Estimated by a model fitted to DFT

Crystal; Symmetry; Case; Functional; Remark; Result
orthorhombic Si2N2O; -; complex of Mn at a Si site and a vacancy on the O site; ML-predicted HSE06; shallow levels aren't counted; thermodynamic +1/0 level above the valence band 1.62 eV
molybdenite (MoS2); P63/mmc; one As atom in place of a host Mo atom as a nearest neighbour of one La atom in place of a host Mo atom; ML-HSE06; shallow levels aren't counted; E(0/-1) − E_VBM 0.58 eV
monoclinic HfO2; -; Cd on Hf's site next to Sn on Hf's site; ML-HSE06; shallow levels aren't counted; ε(-2/-4) − E_V 4.86 eV
corundum (Al2O3); -; nearest-neighbour configuration of one F atom in an interstitial position and O at a site normally held by Al; ML-predicted HSE06; shallow levels aren't counted; ε(+2/+1) above the valence band maximum 1.24 eV
germanium; -; Sn on Ge's site next to interstitial F; estimated HSE06; shallow levels aren't counted; transition level above valence band (+1/-1) 0.12 eV
quartz-type GeO2; -; Si on Ge's site next to interstitial Cr; ML-predicted HSE06; shallow levels aren't counted; +1/0 ionization level above the VBM 4.06 eV
zinc-blende BAs; -; Ga substituting for As with substitutional Te on the As site as its nearest neighbour; ML-HSE06; shallow levels aren't counted; position of the +1/0 level above the VBM 0.12 eV
beta-Si3N4; -; nearest-neighbor pair of Sn on the Si site and substitutional Fe on the Si sublattice; ML-estimated HSE06; shallow levels aren't counted; transition level for -1/-2 relative to the VBM 3.9 eV
rhombohedral LaAlO3; -; nearest-neighbor pair of interstitial cobalt and a silicon atom occupying an aluminum site; ML-HSE06; shallow levels aren't counted; +4/+3 ionization level above the VBM 0.94 eV
monoclinic ZrO2; -; Ba replacing a Zr atom next to P at an O site; surrogate HSE06; shallow levels aren't counted; transition level above valence band (+3/+1) 2.76 eV
zinc-blende ZnS; F-43m; gallium on the zinc site beside arsenic on the sulfur site; ML-estimated HSE06; shallow levels aren't counted; +1/0 level, VBM-referenced 0.33 eV
bixbyite Y2O3; -; Nb atom occupying an Y site paired with Sn at an Y site; surrogate HSE06; shallow levels aren't counted; -2/-3 level relative to the VBM 5.42 eV
wurtzite BeO; -; Cl_O-Co_i complex; ML-HSE06; shallow levels aren't counted; transition level above valence band (0/-2) 8.32 eV
β-Ga2O3; -; substitutional Se on the O site with Na at an interstitial site as its nearest neighbour; surrogate HSE06; shallow levels aren't counted; E(+3/+1) − E_VBM 1.14 eV
c-Si; -; K_Si-Se_Si complex; estimated HSE06; shallow levels aren't counted; transition level above valence band (+1/0) 0.43 eV
zinc-blende GaAs; F-43m; Sr_Ga-V_As complex; surrogate HSE06; shallow levels aren't counted; +2/0 thermodynamic level (from VBM) 0.29 eV
4H-SiC; -; nearest-neighbor pair of interstitial nitrogen and a manganese atom at an interstitial site; ML-HSE06; shallow levels aren't counted; (+2/+1) level measured from the valence band maximum 1.05 eV
wurtzite GaN; -; nearest-neighbour configuration of Zr on the Ga sublattice and a single Zr atom replacing Ga; estimated HSE06; shallow levels aren't counted; ε(+2/+1) above the valence band maximum 2.92 eV
α-quartz SiO2; -; Cu_i-O_i pair; estimated HSE06; shallow levels aren't counted; -1/-3 ionization level above the VBM 7.68 eV
HfZrO4; Pc; single Ge atom replacing Hf in the first coordination shell of C at an interstitial site, an ordered alloy; ML-estimated HSE06; shallow levels aren't counted; ε(+4/+2) referenced to the valence band edge 2.82 eV
rock-salt MgO; -; first-neighbour pair formed by Mn at a site normally held by Mg and the S-on-O substitution; ML-predicted HSE06; shallow levels aren't counted; transition level above valence band (+1/0) 2.66 eV
zinc-blende GaSb; F-43m; complex of substitutional Hf on the Ga sublattice and S substituting for Sb; ML-predicted HSE06; shallow levels aren't counted; transition level above valence band (+2/0) 0.35 eV
2H-WS2; P63/mmc; H interstitial beside Zn replacing a W atom; surrogate HSE06; shallow levels aren't counted; E(0/-1) − E_VBM 0.11 eV
rutile SnO2; P42/mnm; Ca_Sn-Cr_i complex; ML-predicted HSE06; shallow levels aren't counted; energy of the +2/+1 transition above the valence band top 0.45 eV